Task: estimate the ML-r2SCAN+rVV10 result for the SbNi$_{2}$Te$_{2}$ bilayer (remark: this method failed a lab check).
Answer: interlayer separation energy 0.421 J/m²

Q: What does ML-r²SCAN give for the (10$\bar{1}$1) facet of SnMnZr [P6$_{3}$/mmc]?
A: The vacuum work function is 3.79 eV.

Task: estimate the ML-r2SCAN+rVV10 result for RbBaV3S12 [Cmc21].
Answer: isotropic average of the lattice thermal conductivity tensor at room temperature without isotopic disorder (phonon Boltzmann equation, r2SCAN meta-GGA) 0.71 W m-1 K-1

Q: What does ML-r²SCAN give for the (20$\bar{1}$) facet of Sb$_{2}$MoO$_{6}$ [C2/c]?
A: The surface formation energy is 0.28 J/m².

Task: estimate the ML-HSE06 with spin-orbit coupling where it matters, averaged at 300 K, over all directions result for Be$_{4}$Te$_{3}$Se [Fd$\bar{3}$m].
Answer: avg. m$_{h}$* at the HSE06 level 0.42 m_e

Q: What does ML-r²SCAN give for the (001) surface of CaY2AlO5Cl [P4/nmm]?
A: The VBM depth below vacuum is 7.03 eV.

Task: estimate the ML-r²SCAN result for crystalline CaAgC$_{2}$ on an a-HfO$_{2}$ substrate (remark: a learned potential made the glass).
Answer: unrelaxed work of separation 2.24 J/m²

Q: What does ML-r²SCAN give for La3Mg7Ga10Ni2 [Cmme]?
A: The ħω_p is 3.00 eV.

Q: What does ML-HSE06 give for the (11$\bar{2}$0) facet of Tl$_{3}$AsO$_{4}$ [P6$_{3}$] (from the bulk band edges)?
A: The VBM depth below vacuum is 5.81 eV.

Q: What does ML-r²SCAN give for NiSiN3 [Cc]?
A: The E$_{f}$ is -0.28 eV/atom.

Q: What does ML-r²SCAN give for the (10$\bar{1}$2) facet of IrY$_{2}$Si$_{3}$ [P6/mmm]?
A: The surface formation energy is 1.50 J/m².

Q: What does ML-r²SCAN give for Ga$_{5}$Te$_{2}$PdS$_{5}$ [R3m] (calculated at 300 K)?
A: The isotopically pure lattice thermal conductivity is 4.7 W m-1 K-1.

Task: estimate the ML-HSE06 with spin–orbit coupling result for In0.625Al0.375As/In0.375Al0.625As0.125Sb0.875 on In0.8125Al0.1875As(001) (remark: this method failed a lab check).
Answer: valence band lineup (In$_{0.625}$Al$_{0.375}$As measured from In$_{0.375}$Al$_{0.625}$As$_{0.125}$Sb$_{0.875}$) -0.66 eV

Task: estimate the ML-r²SCAN result for Ir$_{6}$CuV [P$\bar{6}$m2].
Answer: modulus of rigidity (G) 155 GPa

Q: What does ML-r²SCAN give for the (11$\bar{1}$) facet of In$_{3}$Nb$_{10}$Hf$_{2}$C$_{5}$ [C2/c]?
A: The vacuum work function is 3.76 eV.

Q: What does ML-r2SCAN+rVV10 give for H$_{11}$C$_{11}$Se [C2]?
A: The estimated energy band gap is 2.87 eV.